glassy Se0.38Ga0.28As0.26Te0.08 by ML-r2SCAN+D3 (remark: a learned potential made the glass) -> predicted E_g excluding tail states 1.63 eV
orthorhombic Cu2 O7 Ta2 (Fdd2), (110) facet, from the bulk band edges by ML-HSE -> ionization potential 8.28 eV
monoclinic Ba1 Bi2 F8 (C2/m), (221) facet by ML-r²SCAN -> ionization potential 7.39 eV
Ga0.5In0.5P–ZnTe0.4375S0.5625 heterointerface grown on ZnSe0.9375Te0.0625(001) by ML-HSE06 with spin–orbit coupling (remark: this method failed a lab check) -> conduction band lineup (ZnS0.5625Te0.4375 measured from In0.5Ga0.5P) 0.31 eV